ML estimates

When amorphous Al69Ge25P6 oxide is calculated with ML-r2SCAN with HSE06's shift (remark: a learned potential made the glass; this method failed a lab check), the predicted Tauc band gap is 4.89 eV. We ran ML-r2SCAN+rVV10 on BeZn3Cd4O8 (space group No. 1) and found that its heat of formation is -1.56 eV/atom. When CuRbCs2Br6 (space group No. 225) is calculated with ML-r2SCAN+rVV10, the heat of formation is -1.34 eV/atom. When Ge26S28Sb36Se10 glass is calculated with ML-hybrid DFT (HSE06) (remark: a learned potential made the glass), the predicted bandgap energy with band tails omitted is 1.54 eV. When the (100) surface of Sn2GeI2 (space group C2/m) is calculated with ML-DFT (r2SCAN), the ionization potential is 4.80 eV. When F-43m ErAuSn(100) on Pm-3m KMgF3(100) is calculated with ML-r2SCAN+rVV10 with HSE06 band edges (remark: 4f levels left out), the valence band offset E_v(ErAuSn) − E_v(KMgF3) is 6.75 eV. When Ga6UCa8Na3Se21 (space group No. 2) is calculated with ML-r2SCAN and r2SCAN+rVV10, the static dielectric constant ε_0 is 12.6. When the a-SiO2/a-HfO2 interface with Ho–Ba oxide interlayer (cation ratio 75:25) is calculated with ML-DFT (r2SCAN) (remark: a learned potential made the glass; this method failed a lab check; the HfO2 is largely crystalline), the V_t shift is -0.663 V.